Estimates, from a fitted model

For each compound: ML-estimated highest phonon frequency [cm⁻¹]; ML-estimated θ_D [K]
LuO3Ti: 650 440
BeEr2S4: 510 290
Mn0.74Fe0.26CO3: 1500 500
FeV2O6: 900 420
Mo2O8Sn: 1000 330
Cs2Hf0.99Re0.01Cl6: 320 140
GePd5Sn: 230 300
Bi16I3La9: 140 160
Li2Na2S2SeZn: 410 330
CaY2CuO5: 700 470
As7Ca (P21/c, No. 14): 290 250
AuOZr: 460 280
Dy2Fe3HoO9: 670 480
MnH4C6Br2Te2 (P21): 3000 180
F6Rb2W: 600 220
C6CdCs2LiN6: 2000 140
Sm0.52Y0.48MnO3: 670 460
AgLaO8W2: 910 290
Ba2ZnSb0.9Bi0.1N: 570 200
CaRu0.82Pd0.18O3: 690 460
Ni2P2Pr: 360 410
F6Na2Re: 640 290
BaCaMo2O8: 910 330
La0.95Dy0.05AgSb2: 160 250